Learned estimates of DFT results for possibly hypothetical materials (not calculations).

[ML-r2SCAN with HSE06 band edges] Ba2YSbO6 (space group #225), Zr_Y defect (remark: further charges may be stable): (0/-) acceptor level above the valence band = 4.9 eV
[ML-r2SCAN+U, with HSE06's ε∞] Ca3CuSi2O8 (space group #15): static dielectric constant = 12
[ML-HSE06 + spin-orbit coupling] Cd0.4375Mg0.5625Se/In0.6875Ga0.3125P on InP(001) (remark: this method failed a lab check): VBO (Cd0.4375Mg0.5625Se relative to In0.6875Ga0.3125P) = -0.9 eV
[ML-r2SCAN+rVV10] LaCd3Sb3 (space group #148): hole effective mass = 0.30 mₑ
[ML-r2SCAN+rVV10 with HSE06 band edges] Al(110)/Li2PdO2(011) (remark: this method failed a lab check): n-type Schottky barrier height = 0.9 eV
[ML-r²SCAN] Mg3Zr12AlPd7Pt (space group #156): shear modulus = 36 GPa
[ML-HSE] Zr3CrN6(130) surface (space group #36), from the bulk band edges: valence band maximum below the vacuum level = 5.4 eV
[ML-r2SCAN with HSE06 band edges] Sr2GaNbO6 (space group #87), Li_Sr defect (remark: further charges may be stable): (0/-) acceptor level above the valence band = 0.7 eV
[ML-r²SCAN] film of NiAs on BAs(110): interface energy E_int = 1.3 J m⁻²
[ML-RPBE] CaFe5Ge2(103) surface (space group #71): DFT (RPBE) adsorption energy for N* = -0.7 eV
[ML-r2SCAN+rVV10] TlIn3(BO3)4 (space group #167): heat of formation = -2.2 eV per atom
[ML-r2SCAN+rVV10 with HSE06 band edges] Hf3AlN(001)/Tl2O(0001) (remark: this method failed a lab check): n-type Schottky barrier height = -0.2 eV
[ML-r²SCAN] TlSeF6 (space group #148): average electron effective mass = 4 mₑ
[ML-r²SCAN] Tb4Si3S12 (space group #14), V_S× defect, S-rich: E_form = 2.4 eV
[ML-r2SCAN with HSE06 band edges] La3In on Ga2AsSb(001) (remark: this method failed a lab check): n-type Schottky barrier height = -0.2 eV
[ML-r²SCAN] amorphous SiO2/HfO2 with a mixed-oxide dipole layer (75% Ta, 25% La) (remark: a learned potential made the glass; this method failed a lab check; the HfO2 is largely crystalline): Vth shift = -0.26 V
[ML-r²SCAN] ScAgSn (space group #187): estimated VBM–CBM gap = 0.0 eV
[ML-r²SCAN] body-centered cubic tungsten, dilute Ag impurity: solution energy E_sol (elemental solute reference) = 2.7 eV
[ML-r²SCAN] thorium germanate (space group #160): isotope-pure κph at T = 300 K, averaged over directions (BTE, r2SCAN) = 8 W/m·K
[ML-r2SCAN+rVV10] FrPbCl3 (space group #64): bulk elastic modulus = 23 GPa
[ML-r2SCAN+rVV10 with HSE06 band edges] Im-3m W(111) on Fm-3m RbCl(110), fit 4 (remark: this method failed a lab check): n-type Schottky barrier height = 1.5 eV
[ML-r²SCAN] Cs2TiMo3O12 (space group #5): r2SCAN high-frequency relative permittivity = 3.2
[ML-r2SCAN+rVV10] Ba7Mg8CdF32 (space group #115): bulk elastic modulus = 80 GPa
[ML-r²SCAN] Na2Al2O7 (space group Fd-3m), (110) surface: γ_surf = 0.9 J m⁻²
[ML-r2SCAN with HSE06's shift] glassy Si0.78Ti0.22O0.706N0.863 (remark: a learned potential made the glass; this method failed a lab check): estimated Tauc optical gap = 3.4 eV
[ML-r2SCAN with hybrid band edges] a-Zr0.9Sc0.1O1.95 on an InGaAs2 substrate (remark: a learned potential made the glass; this method failed a lab check): ΔEc (Zr0.9Sc0.1O1.95 relative to InGaAs2) = 2.4 eV
[ML-r²SCAN] Pd2SiCu(010) surface (space group #65): γ_surf = 1.4 J m⁻²
[an ML model of the study of adsorption in HSE06 (starting from r2SCAN's structures)] Tl7Te5(021) surface (space group #12): DFT-HSE06 adsorption energy of atomic hydrogen = 0.1 eV
[ML-r2SCAN+rVV10 with HSE06 band edges] SrF2(111)/PdSe(001) heterostructure: VBO (SrF2 relative to PdSe) = -4.3 eV
[ML-r2SCAN+rVV10] Rb4H2O (space group #141): average electron effective mass = 0.6 mₑ
[ML-r2SCAN+rVV10 with HSE06 band edges] thorium nitride iodide (space group #129), Te_I defect, in the growth limit that most favours this defect (remark: further charges may be stable): formation energy (EF = Eg/2) = 0.3 eV
[ML-HSE] C16H16O5S(21-2) surface (space group #2), from the bulk band edges: valence band maximum below the vacuum level = 6.1 eV